Surrogate-model predictions

ML-r2SCAN+rVV10 run on Na(110) [Im3̄m] on La(110) [Fm3̄m] finished: work of separation per unit area = 0.82 J/m²
ML-r2SCAN+rVV10 run on Ir₂P(100) [Fm3̄m] on CaZn₂P₂(101̄1) [P3̄m1] (remark: this method failed a lab check: work of separation) finished: work of separation per unit area = 2.6 J/m²
ML-r2SCAN+rVV10 run on NiGe(101) [Pnma] on PbS(100) [Fm3̄m] (remark: this method failed a lab check: work of separation) finished: work of separation per unit area = 1.18 J/m²
ML-r2SCAN+rVV10 run on NbIr(101) [P4/mmm] on PbTiO₃(100) [P4mm] (remark: this method failed a lab check: work of separation) finished: work of separation per unit area = 2.15 J/m²
ML-r2SCAN+rVV10 run on Ir₂P(110) [Fm3̄m] on HfC(100) [Fm3̄m] finished: work of separation per unit area = 2.65 J/m²
ML-r2SCAN+rVV10 run on P4/mbm Mo3B2(100) on Pmn21 TaIrTe4(001) finished: work of separation per unit area = 1.78 J/m²
ML-r2SCAN+rVV10 run on Rh(111)/MoO₂(100) (tugarinovite type) stack (remark: this method has passed no lab check, and failed one on pairs that react) finished: interface separation energy = 2.14 J/m²
ML-r2SCAN+rVV10 run on AlP(111)B [F4̄3m] on BaZnO₂(101̄0) [P3₁21] finished: work of separation per unit area = 1.22 J/m²
ML-r2SCAN+rVV10 run on TiN(001) on TiSi(110) (FeB structure) (remark: this method has passed no lab check, and failed one on pairs that react) finished: interface separation energy = 1.78 J/m²
ML-r2SCAN+rVV10 run on CoPt(001) [P4/mmm] on PbSb₂O₆(112̄0) [P3̄1m] (remark: this method failed a lab check: work of separation) finished: work of separation per unit area = 2.47 J/m²
ML-r2SCAN+rVV10 run on Mo(110) [Im3̄m] on HgCdO₂(111̄) [C2/m] (remark: this method failed a lab check: work of separation) finished: work of separation per unit area = 2.93 J/m²
ML-r2SCAN+rVV10 run on Sm(0001) [P6₃/mmc] on SrCeN₂(101̄4) [R3̄m] (remark: this method failed a lab check: work of separation) finished: work of separation per unit area = 1.79 J/m²
ML-r2SCAN+rVV10 run on MoO₂(001) [P4₂/mnm] on TaB₂(101̄2) [P6/mmm] finished: work of separation per unit area = 2.62 J/m²
ML-r2SCAN+rVV10 run on Ru₅Si₃(110) [Pbam] on PrMg(110) [Pm3̄m] finished: work of separation per unit area = 3.64 J/m²
ML-r2SCAN+rVV10 run on Rh(100) [Fm3̄m] on Na(100) [Im3̄m] finished: work of separation per unit area = 1.88 J/m²
ML-r2SCAN+rVV10 run on Re(0001) [P6₃/mmc] on SiO₂(101̄0) [P3₂21] (remark: this method failed a lab check: work of separation) finished: work of separation per unit area = 2.96 J/m²
ML-r2SCAN+rVV10 run on Fd-3m YNi2(110) on Pm-3m ScPt(110) finished: work of separation per unit area = 2.98 J/m²
ML-r2SCAN+rVV10 run on Pd(110) [Fm3̄m] on KSmS₂(0001) [R3̄m] (remark: this method failed a lab check: work of separation) finished: work of separation per unit area = 0.46 J/m²
ML-r2SCAN+rVV10 run on MnAs(101̄1) [P6₃/mmc] on IrO₂(100) [P4₂/mnm] finished: work of separation per unit area = 2.72 J/m²
ML-r2SCAN+rVV10 run on HoTl(100) [Pm3̄m] on Nb₂C(100) [Pnma] finished: work of separation per unit area = 3.62 J/m²
ML-r2SCAN+rVV10 run on SrPd₂(100) [Fd3̄m] on WO₃(001) [P4/nmm] (remark: this method failed a lab check: work of separation) finished: work of separation per unit area = 2.34 J/m²
ML-r2SCAN+rVV10 run on NbTe₂(201̄) [C2/m] on In(101) [I4/mmm] finished: work of separation per unit area = 0.62 J/m²
ML-r2SCAN+rVV10 run on La(0001) [P6₃/mmc] on Fe(100) [Im3̄m] finished: work of separation per unit area = 2.91 J/m²
ML-r2SCAN+rVV10 run on YNi₂(100) [Fd3̄m] on TiRu(100) [Pm3̄m] finished: work of separation per unit area = 3.77 J/m²